Machine-learning estimates, not calculations

The phosphorus–chromium complex (P_{Si}–Crᵢ) in 4H-SiC (space group P6₃mc) was studied in ML-predicted HSE06 (remark: shallow levels aren't counted), where its E(3+/2+) - E_VBM equals 0.31 eV.
Within estimated HSE06, the chlorine–oxygen complex (Cl_{O}–Oᵢ) in C-type Y₂O₃ is found to have a binding energy for (Cl_{O}–Oᵢ)⁴⁺ formed from Cl_{O}²⁺ + Oᵢ²⁺ (positive = bound) of 0.27 eV.
Within surrogate HSE06, Br on As's site next to Ga on As's site in zinc-blende GaAs is found to have a binding energy for (Br_{As}–Ga_{As})²⁺ formed from Br_{As}²⁺ + Ga_{As}⁰ (positive = bound) of 0.25 eV.
The strontium–nickel complex (Sr_{Hf}–Niᵢ) in HfO₂ (space group Pca2₁) was studied in estimated HSE06 (remark: shallow levels aren't counted), where its E(2+/+) - E_VBM equals 1.19 eV.
Within estimated HSE06, the boron–potassium complex (BAl–KAl) in AlN is found to have a binding energy for (B_{Al}–K_{Al})²⁺ formed from B_{Al}⁺ + K_{Al}⁺ (positive = bound) of 1.17 eV.
Within surrogate HSE06, the fluorine–lithium complex (Fᵢ–Liᵢ) in low quartz (SiO₂) (remark: shallow levels aren't counted) is found to have an E(0/2-) - E_VBM of 7.61 eV.
Cu on Zr's site next to In on Zr's site in HfZrO4 (space group Pc) (an ordered alloy) was studied in ML-HSE06 (remark: shallow levels aren't counted), where its E(0/-) - E_VBM equals 0.97 eV.
Interstitial H next to interstitial K in theta-Al2O3 (space group C2/m) was studied in surrogate HSE06 (remark: shallow levels aren't counted), where its E(2+/0) - E_VBM equals 3.69 eV.
The silicon–vacancy complex (SiBe–VO) in bromellite (BeO) was studied in ML-predicted HSE06 (remark: shallow levels aren't counted), where its E(2+/+) - E_VBM equals 5.8 eV.
Within ML-estimated HSE06, B on Si's site next to Co on Si's site in zinc-blende SiGe (space group F-43m) (an ordered alloy) is found to have a binding energy for (B_{Si}–Co_{Si})⁰ formed from B_{Si}⁻ + Co_{Si}⁺ (positive = bound) of 0.27 eV.
Al on Zn's site next to Cd on Zn's site in InGaZnO4 (space group P2/m) (an ordered alloy) was studied in ML-estimated HSE06, where its binding energy for (Al_{Zn}–Cd_{Zn})⁺ formed from Al_{Zn}⁺ + Cd_{Zn}⁰ (positive = bound) equals 0.08 eV.
Within ML-estimated HSE06, the vacancy–sodium complex (V_{N}–Naᵢ) in GaN is found to have a binding energy for (V_{N}–Naᵢ)⁺ formed from V_{N}⁰ + Naᵢ⁺ (positive = bound) of 0.54 eV.
The aluminum–indium complex (AlSi–InSi) in zircon-type HfSiO₄ was studied in ML-HSE06 (remark: shallow levels aren't counted), where its E(+/0) - E_VBM equals 0.36 eV.
Within ML-predicted r2SCAN, diffusion of platinum-site sodium via platinum vacancies in Pt is found to have a migration barrier of 1.63 eV.
Within ML-predicted r2SCAN, diffusion of silver-site lithium via silver vacancies in Ag is found to have a migration barrier of 0.45 eV.
S migration by the interstitial mechanism in AlAs (space group F-43m) (zinc-blende, charge 0) was studied in surrogate r2SCAN, where its migration barrier equals 1.09 eV.
The beryllium–strontium complex (BeAl–SrLa) in rhombohedral LaAlO₃ (space group R3̄c) was studied in ML-HSE06, where its binding energy for neutral pair from neutral constituents (positive = bound) equals 0.69 eV.
Feᵢ migration in SnO₂ (space group P4₂/mnm) (rutile, q=+2) was studied in ML-r2SCAN, where its migration barrier equals 0.42 eV.
The bismuth–lithium complex (Bi_{Ge}–Liᵢ) in Ge was studied in ML-predicted HSE06, where its binding energy for (Bi_{Ge}–Liᵢ)²⁺ formed from Bi_{Ge}⁺ + Liᵢ⁺ (positive = bound) equals -0.28 eV.
Within ML-predicted HSE06, the aluminum–silicon complex (AlZn–SiO) in ZnO is found to have a binding energy for (Al_{Zn}–Si_{O})³⁺ formed from Al_{Zn}⁺ + Si_{O}²⁺ (positive = bound) of -1.04 eV.
The magnesium–zirconium complex (MgSi–ZrSi) in β-Si₃N₄ was studied in ML-estimated HSE06, where its binding energy for (Mg_{Si}–Zr_{Si})⁰ formed from Mg_{Si}⁰ + Zr_{Si}⁰ (positive = bound) equals 0.55 eV.
Within estimated HSE06, the boron–lanthanum complex (BZr–LaZr) in baddeleyite (ZrO₂) is found to have a binding energy for Fermi level in the middle of the gap (positive = bound) of 0.65 eV.
Within surrogate HSE06, diffusion of oxygen-site sulfur via oxygen vacancies in Y₃Al₅O₁₂ (space group Ia3̄d) (garnet, q=+2) is found to have a migration barrier of 1.7 eV.
P migration by the interstitial mechanism in In2O3 (space group Ia-3) (bixbyite, charge -1) was studied in surrogate r2SCAN, where its migration barrier equals 1.7 eV.